Output of a DFT surrogate for real and hypothetical materials

Crystal; Space group; Case; Functional; Remark; Transition level above valence band (+1/0) [eV]
WS2 (tungsten disulfide); R3m; I substitutional on S (I_S); ML-HSE06; further charges may be stable; 1.35
BaPb5S6; C2/m; Pb self-interstitial (Pb_i); ML-DD-RSH-CAM; further charges may be stable; 1.34
orthorhombic Mg2PdO4; #55; Pr-for-Pd substitution; ML-r2SCAN with HSE06 band edges; "further charges may be stable; 4f levels left out"; 0.34
ZrNiSn (zirconium nickel tin); F-43m; P substitutional on Sn (P_Sn); ML-HSE06; further charges may be stable; 0.49
GaIn4P5; Imm2; P on Ga's site; ML-r2SCAN with HSE06 band edges; further charges may be stable; 0.99
CdInSbTe; R3m; vanadium substitutional on Cd; ML-HSE06; further charges may be stable; 0.24
SbI3 (antimony triiodide); R-3; O substitutional on Sb (O_Sb); ML-HSE06; further charges may be stable; 0.70
BP (boron phosphide); P6_3mc; H at an interstitial site (H_i); ML-HSE06; further charges may be stable; 0.81
Na4U3TiN8; C2; Ti vacancy; ML-HSE06; further charges may be stable; 0.77
LaZnAsO; P4/nmm; F substitutional on O (F_O); ML-r2SCAN with HSE06 band edges; further charges may be stable; 1.31
Sr2VN3; C2/c; Fe substitutional on N (Fe_N); ML-r2SCAN with HSE06 band edges; further charges may be stable; 1.36
Li2S2O6·2H2O; Pnma; O antisite on the H site (O_H); ML-r2SCAN+rVV10 with HSE06 band edges; further charges may be stable; 1.98
U3Be2Ag6O14; Pmna; Nb substitutional on U (Nb_U); ML-HSE06; further charges may be stable; 0.47
NO2 (nitrogen dioxide); P2_1; O self-interstitial (O_i); ML-r2SCAN with HSE06 band edges; further charges may be stable; 0.98
MnSiP5; P-1; H at an interstitial site (H_i); ML-HSE06; further charges may be stable; 0.91
KNa5(C2O4)3; P-1; O self-interstitial (O_i); ML-HSE06; further charges may be stable; 0.74
Cd2SnSiP4; I-4; Si vacancy; ML-HSE06; further charges may be stable; 0.41
ReI3 (rhenium triiodide); P2_1/m; O substitutional on I (O_I); ML-r2SCAN+rVV10 with HSE06 band edges; further charges may be stable; 0.24
BaTe; Fm-3m; Y on Ba's site; ML-r2SCAN+rVV10 with HSE06 band edges; further charges may be stable; 2.30
CsAs(PO4)2; P-3; missing O atom (v_O); ML-r2SCAN with HSE06 band edges; further charges may be stable; 2.22
IrSb2; P2_1/c; Te substitutional on Sb (Te_Sb); ML-r2SCAN with HSE06 band edges; further charges may be stable; 0.58
AgMg2AlSe4; I-42m; Ag antisite on the Mg site (Ag_Mg); ML-HSE06; further charges may be stable; 0.04
PbAcCuTeSe2; Cmcm; missing Se atom (v_Se); ML-HSE06; further charges may be stable; 0.88